Machine-learning estimates, not calculations

Compound & Symmetry & Case & Theory & Result \\
\hline
wurtzite GaN & P63mc & C on Ga's site next to Re on Ga's site & ML-predicted HSE06 & pair binding energy (positive means attraction) for Fermi energy at mid-gap 0.24 eV \\
diamond cubic Si & - & Ca_Si-Ga_Si complex & ML-HSE06 & pair binding energy (positive means attraction) for Ca_Si[1+] + Ga_Si[1-] + h⁺ → (Ca_Si-Ga_Si)[1+] 1.4 eV \\